{"formula": "non-crystalline 34.4La2O3-47.3SiO2-18.3Nb2O5 (mol%)", "xc": "ML-r²SCAN+rVV10", "remark": "a learned potential made the glass", "Young's modulus [GPa]": 75}
{"formula": "amorphous Sn54Si23Ga12In11 oxide", "xc": "ML-r²SCAN+rVV10", "remark": "a learned potential made the glass", "Young's modulus [GPa]": 105}
{"formula": "Al12.5Ti11.7In7.7Si4.8O63.3 glass", "xc": "ML-r²SCAN+rVV10", "remark": "a learned potential made the glass", "Young's modulus [GPa]": 117}
{"formula": "Ti24.2W6.8O68.9 glass", "xc": "ML-r²SCAN+rVV10", "remark": "a learned potential made the glass", "Young's modulus [GPa]": 89}
{"formula": "Pb18.5Al15.1Ti8.4O58 glass", "xc": "ML-r²SCAN+rVV10", "remark": "a learned potential made the glass", "Young's modulus [GPa]": 55}
{"formula": "amorphous Si80H20 at 2.263 g/cm³", "xc": "ML-r²SCAN+rVV10", "remark": "a learned potential made the glass", "Young's modulus [GPa]": 100}
{"formula": "Nb21.4Zr5Zn5O68.6 glass", "xc": "ML-r²SCAN+rVV10", "remark": "a learned potential made the glass", "Young's modulus [GPa]": 82}
{"formula": "Ti19Hf14.3O66.7 glass", "xc": "ML-r²SCAN+rVV10", "remark": "a learned potential made the glass", "Young's modulus [GPa]": 134}
{"formula": "GaGeSiTe glass (atomic ratio Ga:Ge:Si:Te = 10:31:6:53)", "xc": "ML-r²SCAN+rVV10", "remark": "a learned potential made the glass", "Young's modulus [GPa]": 28.0}
{"formula": "PbS glass (atomic ratio Pb:S = 21:79)", "xc": "ML-r²SCAN+rVV10", "remark": "a learned potential made the glass", "Young's modulus [GPa]": 15.9}
{"formula": "P23.5Si3.5Nb2O70.9 glass", "xc": "ML-r²SCAN+rVV10", "remark": "a learned potential made the glass", "Young's modulus [GPa]": 57}
{"formula": "Zn15Mg13.7Sn8.6Ge5.6O57.1 glass", "xc": "ML-r²SCAN+rVV10", "remark": "a learned potential made the glass", "Young's modulus [GPa]": 110}